Estimates for ideal, clean interfaces

| crystal | functional | remark | result |
|---|---|---|---|
| R-3m RbNdS2(10-14)/P6222 CrSi2(10-10) interface | estimated r²SCAN+rVV10 | - | ideal work of separation (W_sep) 1.37 J/m² |
| Fm-3m Cu(110)/Pnma TlF3(101) interface | estimated r²SCAN+rVV10 | this method failed a lab check: work of separation | ideal work of separation (W_sep) 3.19 J/m² |
| Pnnm Pd2B(101) on P42/mnm MoO2(100) | estimated r²SCAN+rVV10 | - | ideal work of separation (W_sep) 1.98 J/m² |
| Cmcm BaPd(010)/Fm-3m SrF2(110) interface | estimated r²SCAN+rVV10 | this method failed a lab check: work of separation | ideal work of separation (W_sep) 0.4 J/m² |
| C2/m TaSb2(10-1)/Fm-3m Cu(110) interface | estimated r²SCAN+rVV10 | - | ideal work of separation (W_sep) 1.9 J/m² |
| Pm-3m YMg(100)/R-3 SbI3(10-11) interface | estimated r²SCAN+rVV10 | this method failed a lab check: work of separation | ideal work of separation (W_sep) 2.69 J/m² |
| R-3 Pd20Te7(01-12)/P4/nmm Bi2OS2(001) interface | estimated r²SCAN+rVV10 | this method failed a lab check: work of separation | ideal work of separation (W_sep) 0.87 J/m² |
| Fm-3m Ir(111)/I4/mmm MoSi2(101) interface | estimated r²SCAN+rVV10 | - | ideal work of separation (W_sep) 4.84 J/m² |
| P-3m1 Ag2F(10-10)/Imma Zn2SnO4(001) [spinel (100)] interface | estimated r²SCAN+rVV10 | this method failed a lab check: work of separation | ideal work of separation (W_sep) 1.85 J/m² |
| Pm-3m NdHg(110)/Pnma CaTiO3(100) interface | estimated r²SCAN+rVV10 | this method failed a lab check: work of separation | ideal work of separation (W_sep) 1.88 J/m² |
| F-43m ZnS(100) on Pbcn Rh2O3(100) | estimated r²SCAN+rVV10 | - | ideal work of separation (W_sep) 1.93 J/m² |
| P42/mnm RuO2(101)/I4/mmm KAgO(110) interface | estimated r²SCAN+rVV10 | this method failed a lab check: work of separation | ideal work of separation (W_sep) 0.88 J/m² |
| I4/mcm Mo5Ge3(101)/P21/c MoO2(010) interface | estimated r²SCAN+rVV10 | - | ideal work of separation (W_sep) 2.11 J/m² |
| Re(0001) in contact with fluorite-type SrF2(110) | estimated r²SCAN+rVV10 | this method failed a lab check: a work of adhesion's change between two substrates | separation work 0.43 J/m² |
| P-6m2 WN(0001)/Fm-3m Ag(100) interface | estimated r²SCAN+rVV10 | - | ideal work of separation (W_sep) 3.33 J/m² |
| P63/mmc Hf(0001)/Fm-3m AcH2(111) interface | estimated r²SCAN+rVV10 | - | ideal work of separation (W_sep) 2.09 J/m² |
| R-3m RbHoSe2(0001)/P-3m1 CaMg2N2(0001) interface | estimated r²SCAN+rVV10 | - | ideal work of separation (W_sep) 0.2 J/m² |
| Immm Ti3B4(001) on Pm-3m HoRh(100) | estimated r²SCAN+rVV10 | - | ideal work of separation (W_sep) 4.19 J/m² |
| I4/m Nb4N5(100)/R-3m LiPb(10-11) interface | estimated r²SCAN+rVV10 | - | ideal work of separation (W_sep) 1.83 J/m² |
| P213 PdGa(100)/Fm-3m SrO(100) interface | estimated r²SCAN+rVV10 | this method failed a lab check: work of separation | ideal work of separation (W_sep) 0.86 J/m² |
| Fm-3m Pt(111)/C2/m Nb2Se(100) interface | estimated r²SCAN+rVV10 | - | ideal work of separation (W_sep) 3.26 J/m² |
| Pmmn RuB2(100) on P63/mmc Ti(10-10) | estimated r²SCAN+rVV10 | - | ideal work of separation (W_sep) 6.1 J/m² |
| P4/mmm Sr2Nb5O9(001)/P41212 Ti5Si4(001) interface | estimated r²SCAN+rVV10 | - | ideal work of separation (W_sep) 2.03 J/m² |
| P6/mmm TiB2(10-12)/Pm-3m YbIn(111) interface | estimated r²SCAN+rVV10 | - | ideal work of separation (W_sep) 2.65 J/m² |
| Fe(110) in contact with rock salt-type KBr(110) | estimated r²SCAN+rVV10 | this method failed a lab check: a work of adhesion's change between two substrates | separation work 0.5 J/m² |
| P63/mmc V2AlC(0001)/I41/amd Sn(100) interface | estimated r²SCAN+rVV10 | - | ideal work of separation (W_sep) 3.28 J/m² |
| Pnma TiSi(210) on Fm-3m AgBr(111) | estimated r²SCAN+rVV10 | this method failed a lab check: work of separation | ideal work of separation (W_sep) 1 J/m² |
| Pmmn CuTe(001) on Im-3m Ir3Ge7(100) | estimated r²SCAN+rVV10 | - | ideal work of separation (W_sep) 0.65 J/m² |
| Cmcm LaRh(111)/Pm-3m ThRh3(110) interface | estimated r²SCAN+rVV10 | - | ideal work of separation (W_sep) 3.29 J/m² |
| Fd-3m LuRh2(100)/Fm-3m LaSb(100) interface | estimated r²SCAN+rVV10 | - | ideal work of separation (W_sep) 2.15 J/m² |
| W(110) in contact with molybdenum disilicide-type MoSi2(110) | estimated r²SCAN+rVV10 | this method has passed no lab check, and failed one on pairs that react | separation work 5.04 J/m² |
| Fm-3m Rh(100)/Pm-3n Nb3Au(100) interface | estimated r²SCAN+rVV10 | - | ideal work of separation (W_sep) 5.51 J/m² |